# Output of a DFT surrogate for possibly hypothetical materials

At the ML-DFT-HSE06 level, tetragonal MgMn4TeSe4 (I-4, #82) shows a predicted bandgap of 3.0 eV.